About these data: all values are estimated by a machine-learned model of the named method and are neither calculated nor measured. Some random noise has been added.

Based on ML-estimated hybrid DFT (HSE06), the binding energy Eb for neutral defects (positive = bound) for the Ge_Si–Mo_Si center in Si-I is estimated at about 0.4 eV.
For Te on a host lattice site at the plane of contact between ScZn (relaxed from COD 1527719) and Si(001) (remark: an idealized interface), ML-estimated DFT (r2SCAN) gives the dopant segregation energy (best interface site relative to the semiconductor interior, negative if the interface is preferred) as -2.6 eV.
ML-estimated hybrid DFT (HSE06) puts the interstitial detachment energy (cost of moving the added interstitial far from the cluster, all species neutral) for the defect in elemental silicon-I made by adding one F atom in an interstitial position to a vacancy whose nearest neighbours include four Te at 1.12 eV.
Method: ML-estimated DFT (r2SCAN); property: interface segregation energy (lowest-energy interface site minus semiconductor bulk site); structure: Ga substituting for Si in the interfacial region of NbS/Si(001) (remark: an idealized interface); value: about -1.79 eV.
Applied to the W_Al-Sb_O associate in rhombohedral AlLaO3, ML-estimated hybrid DFT (HSE06) gives the binding energy (positive if they attract) (between neutral defects) as 0.53 eV.
With exchange and correlation described by ML-estimated DFT (r2SCAN), the interfacial segregation energy for B at an interstitial site at the Si(001) face beneath a layer of GdSi2 (remark: an idealized interface) is about -4.2 eV.
This section concerns a-Sc0.9Al0.1O1.5 on Si(001) with an interstitial Li atom at the interface (remark: an idealized interface; a learned potential made the glass), whose dopant segregation energy (positive if the dopant prefers the semiconductor interior to every interface site) in ML-estimated DFT (r2SCAN) is about -1.70 eV.
The ML-estimated hybrid DFT (HSE06) prediction for the binding energy of the complex for neutral defects (> 0 is attractive) of C on Ge's site next to interstitial Pt in diamond-cubic Ge (Fd-3m) is 0.4 eV.
[ML-estimated DFT (r2SCAN)] The minimum segregation energy (interface minus semiconductor interior, at the most favourable site) for the Te_Si substitutional defect at the interface of a-Ta0.6Si0.4O2.3 on Si(001) (remark: an idealized interface; a learned potential made the glass) is -0.7 eV.
The predicted segregation energy (energy change on moving the dopant from inside the semiconductor to its most stable interface site) for a substitutional Sb atom at the plane of contact between Ga (α-gallium) and SiGe(001) (remark: an idealized interface), using ML-estimated DFT (r2SCAN), is -1.2 eV.
We consider one Na atom in an interstitial position trapped by the dopant-decorated vacancy SnV in α-Ge, for which the ML-estimated hybrid DFT (HSE06) interstitial detachment energy (cost of moving the added interstitial far from the cluster, all species neutral) is about 1.4 eV.
The ML-estimated hybrid DFT (HSE06) value of the pair binding energy (neutral defects, > 0 is attractive) for a defect pair of interstitial F and a vacant N site (Fᵢ–Va_N) in sinoite (disilicon dinitride oxide) is about 5.0 eV.
The ML-estimated DFT (r2SCAN) value of the impurity-modified work of separation for the interface between Sn(100) and ZnWO4(010) containing 0.20 ML of F (remark: not checked against measurements) is 0.26 J/m².
Applied to a substitutional Sr impurity at the Si site adjacent to a substitutional Y impurity at the Ge site in zincblende Si0.5Ge0.5 (chemically ordered alloy), ML-estimated hybrid DFT (HSE06) gives the binding energy (positive if they attract) (between neutral defects) as about 2.4 eV.
